Task: estimate the ML-r2SCAN, against HSE06's band edges result for Pb(Se) in ordered MgTe₀.₇₅Se₀.₂₅ (space group P4̄m2).
Answer: defect's deepest level, from the nearer band edge 1.30 eV

Task: estimate the ML-DFT (r2SCAN) result for Y₂TeZrP₄ (space group P2/m).
Answer: resistivity times mean free path along worst axis 161 ×10⁻¹⁶ Ω m²